# A fitted model's guesses for real and hypothetical materials (not simulated directly)

ML-r2SCAN run on Ir6NiRu (space group P4/mmm, tetragonal) finished: cohesive energy with spin-orbit coupling = 6.14 eV/atom
ML-r2SCAN run on Sc2SiN2 (space group P4/nmm, tetragonal) finished: interband ε2 (1.25 eV) = 8.7